Estimated by a model fitted to DFT

At the surrogate r2SCAN+rVV10 level, a cubic Fe<sub>3</sub>O<sub>4</sub>(110)/hexagonal MnSb(10-10) stack shows an interface separation energy of 1.6 J/m².
At the surrogate r2SCAN+rVV10 level, an α-Ti<sub>3</sub>AlC<sub>2</sub>(0001)/rhombohedral RbTbSe<sub>2</sub>(0001) stack (remark: this method failed a lab check: work of separation) shows an interface separation energy of 0.5 J/m².
According to surrogate r2SCAN+rVV10, a cubic CoGa(110)/cubic PbF<sub>2</sub>(111) stack (remark: this method failed a lab check: work of separation) has an interface separation energy of 0.7 J/m².
At the surrogate r2SCAN+rVV10 level, Pm-3n Nb3Sn(100) on Fd-3m Si(100) (remark: this method failed a lab check: work of separation) shows an interface separation energy of 3.5 J/m².
According to surrogate r2SCAN+rVV10, the Fe(110)/MoB(110) interface (remark: this method has passed no lab check, and failed one on pairs that react) has a work of interfacial separation per unit area of 4.4 J/m².
At the surrogate r2SCAN+rVV10 level, a cubic GeTe(111)/rhombohedral RbSmSe<sub>2</sub>(0001) stack shows an interface separation energy of 0.5 J/m².
At the surrogate r2SCAN+rVV10 level, a MgCu2-type ScNi<sub>2</sub>(100)/NaCl-type InTe(100) stack shows an interface separation energy of 2 J/m².
At the surrogate r2SCAN+rVV10 level, a body-centered cubic K(111)/cubic Laves phase MgCu<sub>2</sub>(111) stack shows an interface separation energy of 1.1 J/m².
According to surrogate r2SCAN+rVV10, a tetragonal TiGa<sub>3</sub>(112)/rhombohedral Al<sub>2</sub>O<sub>3</sub>(11-23) stack (remark: this method failed a lab check: work of separation) has an interface separation energy of 1.3 J/m².
According to surrogate r2SCAN+rVV10, a B2 LiTl(100)/tetragonal TiAl<sub>3</sub>(101) stack has an interface separation energy of 1.9 J/m².
According to surrogate r2SCAN+rVV10, P63/mmc BaAgP(10-10) on Fd-3m Ge(100) has an interface separation energy of 1.4 J/m².
According to surrogate r2SCAN+rVV10, a hexagonal SrPd<sub>5</sub>(0001)/orthorhombic BaCl<sub>2</sub>(001) stack (remark: this method failed a lab check: work of separation) has an interface separation energy of 0.8 J/m².